# Estimates from a network trained on simulations for possibly hypothetical materials

ML-HSE06 run on Cs4Li2Ni2Br9Cl3 (space group P-6m2) finished: predicted band gap = 0.48 eV
ML-r2SCAN+rVV10 run on AcBiRh2S4 (space group P3m1) finished: formation energy = -1.02 eV/atom
ML-r2SCAN+rVV10 run on P2/c Lu2WO6(001) on P21/c HfO2(10-1) (remark: this method failed a lab check) finished: work of separation = 2.71 J/m²
ML-r2SCAN+rVV10 run on cadmium(0001) contact to zirconium nitride chloride monolayer finished: unrelaxed work of separation = 0.36 J/m²
an ML model of a dielectric-dependent hybrid+SOC run on β-Al1.25In0.25Ga0.5O3/β-AlIn0.25Ga0.75O3 interface, strained to β-Ga2O3 (−201) (remark: this method failed a lab check) finished: electron barrier from the first layer into the second = -0.14 eV
ML-r2SCAN+U run on MgV2(NO4)2F2 (space group P1) finished: predicted band gap = 1.96 eV
ML-r2SCAN run on Ga4B6O15 (space group R3) finished: bulk modulus = 100 GPa
ML-r2SCAN+rVV10 run on CuSbS (space group Pnma), (111) surface plane finished: work function = 4.68 eV
ML-r2SCAN with hybrid band edges run on a-B0.6Ti0.4O1.7 in contact with 4H-SiC (remark: a learned potential made the glass; this method failed a lab check) finished: electron barrier = 0.54 eV
ML-r2SCAN run on a-Al28.4Mg20.5O27.1N24 (remark: a learned potential made the glass) finished: static dielectric constant = 10.0
ML-r2SCAN+rVV10 run on MnTi2Se6 (space group C2/m) finished: bulk modulus = 33.6 GPa
an ML model of the study of adsorption in HSE06+D4 (starting from r2SCAN's structures) run on YZrAs2 (space group R-3m), (10-14) surface plane finished: adsorption energy of H by HSE06+D4 = 0.33 eV
ML-r2SCAN+rVV10 run on bilayer ZnBi2O4 (remark: this method failed a lab check) finished: work of separation = 0.448 J/m²
ML-r2SCAN run on Y2GeO4 (space group Pnma), (110) surface, from the bulk band edges finished: ionization potential = 5.11 eV
ML-r2SCAN+rVV10 run on hexagonal tungsten diselenide (0001)/body-centered cubic vanadium(100) (remark: this method failed a lab check) finished: work of separation = 1.50 J/m²
ML-r2SCAN run on TaIrMn (space group Cmcm) finished: formation energy = -0.46 eV/atom